Crystal; Symmetry; Theory; Electron effective mass m* [m_0]
tetragonal Na2SrHf2O7; #139; ML-DFT-r2SCAN; 1.08